Machine-learning estimates, not calculations

When C on O's site next to W on Hf's site in polar orthorhombic HfO2 is calculated with ML-HSE06, the binding energy of the +8 complex is -1.83 eV.
When Y substituting for Sn in the first coordination shell of one Al atom in place of a host Sn atom in alpha-SnO (P4/nmm) is calculated with ML-estimated HSE06, the neutral complex dissociation energy is 0.64 eV.
When the Ga_Hf-P_Zr complex in Hf0.5Zr0.5O2 in hafnia's polar orthorhombic form, with Hf and Zr in alternate (001) planes is calculated with surrogate HSE06, the binding energy (positive if they attract) (Ga_Hf(-1) + P_Zr(-1) → Ga_Hf–P_Zr(-2)) is 0.26 eV.
When a nearest-neighbor pair of an iron atom at an interstitial site and germanium on the silicon site in hafnon, HfSiO4 is calculated with estimated HSE06, the binding energy for E_F pinned at the valence band's top is -0.11 eV.
When substitutional C on the As sublattice paired with Mg in place of one B atom in zinc-blende BAs is calculated with ML-estimated HSE06, the binding energy, neutral complex from neutral partners is 0.66 eV.
We ran estimated HSE06 on carbon in place of one aluminum atom paired with manganese on the aluminum site in sapphire (Al2O3) and found that its stabilization energy of the pair in C_Al(-3) + Mn_Al(-1) → C_Al–Mn_Al(-4) is 0.2 eV.
When the N_Si-O_Si complex in 4H-SiC (P63mc) is calculated with ML-estimated HSE06, the fixed-charge binding energy for N_Si(-1) + O_Si(-1) → N_Si–O_Si(-2) is 1.4 eV.
We ran ML-estimated HSE06 on Cl on N's site next to Y on Al's site in 2H-AlN and found that its binding energy (positive if they attract) (between neutral defects) is 0.4 eV.
When Zn replacing a Si atom beside B in place of one Si atom in β-Si3N4 is calculated with surrogate HSE06, the binding energy of the pair in charge state +1 is 0.73 eV.
When a complex of interstitial Fe and a Li_i interstitial in germanium is calculated with ML-estimated HSE06, the defect-pair binding energy for Fe_i(+1) + Li_i(+1) → Fe_i–Li_i(+2) is -0.11 eV.
When the nearest-neighbour pair of B substituting for In and Ge on the Ga sublattice in CuAu-I ordered InGaAs2 (P-4m2) (an ordered alloy) is calculated with ML-predicted HSE06, the binding energy for all-neutral constituents is -0.04 eV.
We ran ML-predicted HSE06 on the Cr_i-Li_i pair in diamond cubic Si (Fd-3m) and found that its binding energy in the neutral charge state is 0.34 eV.
We ran surrogate HSE06 on a nearest-neighbor pair of O at a S site and a Ca atom occupying a Mo site in 2H-MoS2 and found that its equilibrium binding energy at mid-gap is 0.76 eV.
We ran ML-estimated HSE06 on a single Mg atom replacing Ga adjacent to a single Cr interstitial in monoclinic Ga2O3 and found that its defect-pair binding energy for Mg_Ga(-1) + Cr_i(+1) → Mg_Ga–Cr_i(0) is 0.63 eV.
When a K interstitial beside a Si atom occupying a Ga site in wurtzite GaN is calculated with ML-HSE06, the reaction energy gain for Si_Ga(+1) + K_i(+1) → Si_Ga–K_i(+2) is -0.46 eV.
We ran ML-estimated HSE06 on a rhenium atom occupying an aluminum site paired with scandium at an aluminum site in zinc-blende AlAs and found that its association energy for Re_Al(+2) + Sc_Al(0) → Re_Al–Sc_Al(+2) is 0.08 eV.
When a Be_In substitution next to Ti replacing an In atom in bixbyite In2O3 is calculated with estimated HSE06, the complex binding energy with E_F at the conduction band's bottom is 0.48 eV.
We ran ML-predicted HSE06 on Na on Si's site next to Sn on Si's site in alpha-quartz SiO2 (P3221) and found that its neutral complex dissociation energy is 0.86 eV.
When the nearest-neighbour configuration of Fe substituting for La and an extra F atom between lattice sites in rhombohedral LaAlO3 (R-3c) is calculated with estimated HSE06, the binding energy (positive if they attract) (Fe_La(+1) + F_i(0) → Fe_La–F_i(+1)) is 0.92 eV.
We ran surrogate HSE06 on the O vacancy paired with the O vacancy in monoclinic ZrO2 and found that its Fermi-level-dependent binding energy at the host's own trapped hole's level is -0.45 eV.
When a vacant O site with Fe occupying one Mg site as its nearest neighbour in B1 MgO is calculated with ML-HSE06, the reaction energy gain for Fe_Mg(0) + v_O(+1) → Fe_Mg–v_O(+1) is 0.49 eV.
When the first-neighbour pair formed by the P-on-In substitution and substitutional As on the Ga site in crystalline InGaZnO4, with Ga and Zn ordered in rows is calculated with estimated HSE06, the binding energy, neutral complex from neutral partners is 0.29 eV.
When a complex of Ta on the Zr site and the O vacancy in zircon, ZrSiO4 is calculated with ML-estimated HSE06, the binding energy of the complex formed via Ta_Zr(-1) + v_O(0) → Ta_Zr–v_O(-1) is 1.2 eV.
When Te on the S sublattice next to a single Te atom replacing S in 2H-WS2 (P63/mmc) is calculated with ML-estimated HSE06, the binding energy (Fermi level at mid-gap) is -0.14 eV.
When Be in place of one Zn atom next to P replacing a Zn atom in wurtzite ZnO is calculated with ML-estimated HSE06, the fixed-charge binding energy (q = +1) is 0.26 eV.
We ran ML-HSE06 on the nearest-neighbour pair of a single Y atom replacing Zn and one C atom in place of a host Zn atom in zinc-blende ZnS and found that its binding energy of the complex formed via C_Zn(-2) + Y_Zn(+1) → C_Zn–Y_Zn(-1) is 1.48 eV.
When Ta on the W sublattice directly beside Ti on the W sublattice in 2H-WSe2 (P63/mmc) is calculated with ML-estimated HSE06, the binding energy (positive if they attract) (Fermi level at the valence band's top) is 0.09 eV.
We ran estimated HSE06 on the Re_B-Sn_B pair in bulk hexagonal BN and found that its defect-pair binding energy for Re_B(0) + Sn_B(+1) → Re_B–Sn_B(+1) is 1.06 eV.
When a nearest-neighbor pair of a potassium interstitial and palladium in place of one silicon atom in zinc-blende SiGe (F-43m) (an ordered alloy) is calculated with ML-HSE06, the binding energy (positive if they attract) (Pd_Si(-1) + K_i(+1) → Pd_Si–K_i(0)) is 0.52 eV.
When an empty Cd lattice site next to Fe substituting for Cd in zinc-blende CdTe (F-43m) is calculated with surrogate HSE06, the neutral binding energy is 0.15 eV.